Machine-learning estimates, not calculations

a film of Pnma La2TiO5 (001) on F-43m ZnTe (110) was studied in ML-estimated r2SCAN+rVV10, where its work of interfacial separation equals 0.58 J/m2.
Within ML-estimated r2SCAN+rVV10, Fd-3m Bi2Ir2O7(111) on P-3m1 Ni2In3(0001) is found to have a work of interfacial separation of 1.61 J/m2.
a film of I4/mcm Nb5Si3 (101) on P63/mmc Dy (10-10) was studied in ML-estimated r2SCAN+rVV10, where its work of interfacial separation equals 3.13 J/m2.
Within ML-estimated r2SCAN+rVV10, a film of Fm-3m Ni (111) on P63mc ZnO (0001)A (remark: this method failed a lab check: work of separation) is found to have a work of interfacial separation of 2.41 J/m2.
Cu3Au (111)/ζ-Fe2N-structured V2C (110) was studied in ML-estimated r2SCAN+rVV10 (remark: this method has passed no lab check, and failed one on pairs that react), where its work of separation (WoS) equals 3.31 J/m2.
Within ML-estimated r2SCAN+rVV10, a film of P63/mmc MoS2 (0001) on R-3 CaSnO3 (0001) is found to have a work of interfacial separation of 0.45 J/m2.
Within ML-estimated r2SCAN+rVV10, a film of Pm-3m ScAl3 (100) on R-3m Ba2NF (0001) (remark: this method failed a lab check: work of separation) is found to have a work of interfacial separation of 1.05 J/m2.
a film of Pmmn Ag3Sn (001) on Immm Li2PdO2 (001) was studied in ML-estimated r2SCAN+rVV10 (remark: this method failed a lab check: work of separation), where its work of interfacial separation equals 0.55 J/m2.
Within ML-estimated r2SCAN+rVV10, a film of I4/m Zr5Te4 (110) on P6/mmm YCu5 (10-10) is found to have a work of interfacial separation of 1.61 J/m2.
Within ML-estimated r2SCAN+rVV10, a film of Fm-3m SrO (100) on C2/c SrSiO3 (100) is found to have a work of interfacial separation of 0.67 J/m2.
a film of P4/mmm TaRu (110) on I4/mcm Ir3Si (110) was studied in ML-estimated r2SCAN+rVV10, where its work of interfacial separation equals 6.65 J/m2.
a film of Pm-3m ZrIr3 (111) on Pnma SrCaSi (001) was studied in ML-estimated r2SCAN+rVV10 (remark: this method failed a lab check: work of separation), where its work of interfacial separation equals 2.61 J/m2.